Output of a DFT surrogate for known or invented materials (not calculations)

| compound | symmetry | system | functional | remark | result |
|---|---|---|---|---|---|
| V₃Zr₂Si | P6₃/mmc, No. 194 | - | ML-r2SCAN | - | elastic shear modulus 55 GPa |
| NpTlRb₂Br₆ | P2₁/c, No. 14 | - | ML-r²SCAN+U+rVV10 | - | m_e* 19.6 m_e |
| Ti₁₁SeRe₂Os₂B₁₆ | Pmm2, No. 25 | - | ML-r2SCAN | - | estimated E_g 0.00 eV |
| amorphous (SiO₂)₀.₈₀₂(Y₂O₃)₀.₁₀₂(Al₂O₃)₀.₀₉₆ | - | - | ML-r2SCAN | a learned potential made the glass | per-atom formation energy -3.09 eV/atom |
| Ba2Ge | Fm-3m | - | ML-HSE06 | - | estimated E_g 0.30 eV |
| spinel Sc₂ZnS₄ | - | Pt_Zn | ML-r²SCAN with HSE06 band edges | further charges may be stable | (1+/0) thermodynamic transition level above the valence band edge 0.54 eV |
| RuMo7 | P4/mmm | (102) surface | ML-r2SCAN | - | surface energy 3.09 J m⁻² |
| Au₂SrO₄ | I4₁/a, No. 88 | - | ML-r2SCAN | - | ε_inf 5.99 |